Estimated by a model fitted to DFT

Calculations on cubic GeTe(100) covered by 1T-PtTe2(0001) with ML-estimated r²SCAN+rVV10 (remark: this method failed a lab check: work of separation) yield a W_sep of 0.38 J m⁻².
With ML-estimated r²SCAN+rVV10, we obtain for hexagonal Hf3Al3C5(0001) covered by CsCl-type TbZn(111) a W_sep of 2.67 J m⁻².
With ML-estimated r²SCAN+rVV10, we obtain for hexagonal WC(10-11) covered by hexagonal NiSb(10-10) a W_sep of 2.48 J m⁻².
Calculations on α-Ti3AlC2(0001) covered by cubic TiIr3(111) with ML-estimated r²SCAN+rVV10 yield a W_sep of 5.71 J m⁻².
With ML-estimated r²SCAN+rVV10, we obtain for monoclinic BaBiO3(010) covered by cubic ScNiBi(110) a W_sep of 2.55 J m⁻².
Calculations on orthorhombic CaZrO3(001) covered by L21 Co2FeAl(110) with ML-estimated r²SCAN+rVV10 (remark: this method failed a lab check: work of separation) yield a W_sep of 1.45 J m⁻².
With ML-estimated r²SCAN+rVV10, we obtain for orthorhombic RuB2(110) covered by hexagonal Zr5Al3C(10-10) a W_sep of 3.83 J m⁻².
With ML-estimated r²SCAN+rVV10, we obtain for orthorhombic SrBi2Ta2O9(100) covered by orthorhombic Sr3Sn2O7(100) a W_sep of 1.41 J m⁻².
With ML-estimated r²SCAN+rVV10, we obtain for F-43m DyNiSb(110) on R-3m Ca2PI(10-14) a W_sep of 0.84 J m⁻².
Calculations on Pm-3m ZrIr3(100) on Pnma Ir2Si(010) with ML-estimated r²SCAN+rVV10 yield a W_sep of 4.87 J m⁻².
With ML-estimated r²SCAN+rVV10, we obtain for zircon-type HfSiO4(101) covered by α2-Ti3Al(20-21) (remark: this method failed a lab check: work of separation) a W_sep of 2.14 J m⁻².
With ML-estimated r²SCAN+rVV10, we obtain for rhombohedral BaSiF6(10-10) covered by monoclinic HfZrO4(001) [ferroelectric hafnia (100)] a W_sep of 0.47 J m⁻².
Calculations on CsCl-type PrHg(110) covered by cubic LaPb3(100) with ML-estimated r²SCAN+rVV10 yield a W_sep of 1.46 J m⁻².
With ML-estimated r²SCAN+rVV10, we obtain for tetragonal NiF2(110) covered by rhombohedral KNdTe2(10-14) a W_sep of 0.61 J m⁻².
Calculations on the Ti-ended Ti2SnC(0001) (211 MAX type)–Ir(001) interface with ML-estimated r²SCAN+rVV10 (remark: this method has passed no lab check, and failed one on pairs that react) yield a W_sep of 6.81 J m⁻².
Calculations on MAX-phase V2GaC(0001) covered by C15 PrMg2(111) with ML-estimated r²SCAN+rVV10 yield a W_sep of 2.87 J m⁻².